Output of a DFT surrogate for known or invented materials.

Compound  Functional  Remark  Result
TaB2(10-12)/TiTeSe3(001) [C2/m] junction  ML-r2SCAN+rVV10  -  shortest interatomic distance across the interface 2.39 Å
TaIr on 4H-SiC(000-1)  ML-r2SCAN with HSE06 band edges  this method failed a lab check  p-SBH 2.06 eV